Estimated by a model fitted to DFT

[ML-DFT-HSE06] zinc-blende InP [F-43m], Be on In's site next to interstitial Ni (remark: shallow levels aren't counted): donor level (+/0) above Ev = 0.65 eV
[ML-estimated DFT-HSE06] low quartz (silica), (Li(Si) + Mg(Si)) complex (remark: shallow levels aren't counted): double acceptor level (-/2-) above Ev = 3.78 eV
[ML-estimated DFT-HSE06] ordered Hf₀.₅Zr₀.₅O₂ [Pc], (Ba(Zr) + Si(O)) complex, an ordered alloy (remark: shallow levels aren't counted): transition level (4+/2+) above Ev = 2.72 eV
[surrogate DFT-HSE06] 4H-silicon carbide, (Sc(Si) + Se(C)) complex (remark: shallow levels aren't counted): acceptor level (0/-) above Ev = 3.09 eV